Note: every value here is a machine-learned estimate of the named method's result; none was calculated or measured. Some random noise has been added.

Our ML-predicted DFT-HSE06 estimate of the association energy for neutral pair from neutral constituents (energy cost of separating the pair) for substitutional rhenium neighboring substitutional strontium in diamond cubic silicon is about 2.0 eV.
In the case of a defect pair of a Pt atom occupying a Si lattice site and interstitial F in zincblende SiGe (No. 216, ordered mixed crystal), the E_b (neutral defects, positive = bound) from ML-predicted DFT-HSE06 is 0.8 eV.
Property: neutral-interstitial binding energy; system: the H_i defect held at the dopant-decorated vacancy NV in diamond-cubic Ge (Fd-3m); ML-predicted DFT-HSE06 value: about 2.4 eV.
The ML-predicted DFT-HSE06 data give the Eb (energy released on pairing) for neutral defects for Sc on Si's site next to interstitial Zr in diamond cubic Si (Fd-3m) as 1.9 eV.
The ML-predicted DFT-HSE06 prediction for the binding energy (positive if they attract) (between neutral defects) of a C–Al defect pair (C_Si–Al_i) in zinc-blende SiGe (F-43m, an ordered alloy) is 1.1 eV.
For the binding energy (positive if they attract) (between neutral defects) for platinum in an interstitial position paired with silicon-site tantalum in zincblende Si0.5Ge0.5 (an ordered alloy), the ML-predicted DFT-HSE06 value is 1.0 eV.
The ML-predicted DFT-HSE06 value of the complex binding energy (neutral defects, energy released on pairing) for substitutional cadmium on the germanium site neighboring substitutional rhenium on the germanium site in zinc-blende GeSi (alloy in an ordered configuration) is 0.7 eV.
Next is an extra platinum atom between lattice sites bound to the vacancy-dopant cluster Zn3V in diamond cubic silicon, where ML-predicted DFT-HSE06 puts the incremental binding energy (separate cluster and interstitial minus the combined complex, all neutral) at 2.97 eV.
